Rough figures, taken from calculations and perturbed at random.

Within the approximate HSE06 hybrid DFT approximation, the E$_{mig}$ for 3D diffusion for migration of the C$_\text{O}$–V$_\text{O}$ pair in corundum Al$_2$O$_3$ (R$\bar{3}$c, rhombohedral, net charge 0) takes the value about 2.83 eV.
Result for a complex of an In-on-Hf substitution and a N-on-O substitution in baddeleyite-type HfO$_2$, approximate r2SCAN meta-GGA level, E$_{rel}$ (lowest found at r = 4.24 Å, q = -2, zero at the nearest pair): 0.12 eV.
With approximate HSE06 hybrid DFT, the association energy for neutral pair from neutral constituents (positive if bound) for a complex of a Sc-on-Hf substitution and an O monovacancy in HfO$_4$Zr (Pc, monoclinic, ordered alloy structure) is about 3.53 eV.
The approximate HSE06 with spin–orbit coupling prediction for the conduction-band edge of MgTe above that of Cd$_{0.8125}$Mg$_{0.1875}$Te of the interface of Cd$_x$Mg$_{1-x}$Te (x = 0.8125) with MgTe, coherently strained to (001)-oriented CdTe is about 0.7 eV.
Modelling In for Si in plane 2 (site 1, with 4 Si as neighbours) at a contact of amorphous Ti0.33Si0.67 on Si, sample 2 with approximate HSE06 with spin–orbit coupling, one finds that the n-SBH change is about -0.04 eV.
In the case of a complex of a Ca-on-Zr substitution and H at an interstitial site in m-O$_2$Zr, the (1-/3-) charge transition level above the VBM from approximate HSE06 hybrid DFT is 4.4 eV.
